Task: estimate the ML-r2SCANh result for AlPaBr₈ (space group Pm).
Answer: predicted band gap 2.89 eV

Q: What does ML-DFT (r2SCAN) give for Ta₂Co₆GeAs₂ (space group P6₃/mcm)?
A: The predicted band gap is 0.00 eV.